A fitted model's guesses for real and hypothetical materials.

[ML-DFT (r2SCAN)] Sr3AlP3 (P63/m), (10-10) surface: VBM depth below vacuum = 3.44 eV
[ML-r2SCAN+rVV10] Mg5CaSb4 (P-3m1, No. 164), (01-12) face: VBM depth below vacuum = 4.25 eV
[ML-DFT (r2SCAN)] C8H12N6O4 (P21/c, No. 14), (10-2) face: VBM depth below vacuum = 5.94 eV
[ML-DFT (r2SCAN)] SnSi2O6 (Pbcn), (102) surface: VBM depth below vacuum = 7.55 eV